Estimated by a model fitted to DFT

crystal  functional  remark  work of interfacial separation [J m⁻²]
GdSb(100) [Fm-3m] with a TaMoN(001) [P4/nmm] overlayer  estimated r2SCAN+rVV10  -  1.91
Ga3PO7(11-20) [R3m] with a CeO2(111) [Fm-3m] overlayer  estimated r2SCAN+rVV10  -  1.4
YbIn(110) [Pm-3m] with an YSe(100) [Fm-3m] overlayer  estimated r2SCAN+rVV10  -  1.07
NaF(100) [Fm-3m] with a Rh(111) [Fm-3m] overlayer  estimated r2SCAN+rVV10  this method failed a lab check: work of separation  0.41
KBr(110) [Fm-3m] with a Mo2N(101) [I4_1/amd] overlayer  estimated r2SCAN+rVV10  this method failed a lab check: work of separation  0.7
Nb3Au(111) [Pm-3n] with an Er(0001) [P6_3/mmc] overlayer  estimated r2SCAN+rVV10  -  3.39
Xe(111) [Fm-3m] with a V6C5(0001) [P3_112] overlayer  estimated r2SCAN+rVV10  this method failed a lab check: work of separation  0.24
ZnSnSb2(101) [I-42d] with a TiW(110) [Fd-3m] [bcc (110)] overlayer  estimated r2SCAN+rVV10  this method failed a lab check: work of separation  2.45
Mo(110) [Im-3m] with a Ti5Te4(100) [I4/m] overlayer  estimated r2SCAN+rVV10  -  1.67
MoP2(111) [Cmc2_1] with a Bi(0001) [R-3m] overlayer  estimated r2SCAN+rVV10  -  0.79
Ca2ZnN2(001) [I4/mmm] with an YAlO3(100) [Pnma] overlayer  estimated r2SCAN+rVV10  -  0.9
Pnnm FeSe2(101) on P4/nmm LaOBr(001)  estimated r2SCAN+rVV10  -  0.58